Estimated by a model fitted to DFT

| crystal | theory | work of separation [J/m²] |
|---|---|---|
| bcc W(111) on FePd(101) | estimated r2SCAN+rVV10 | 4.03 |
| Fm-3m RbH(110) on F-43m Li2AgSb(110) | estimated r2SCAN+rVV10 | 0.67 |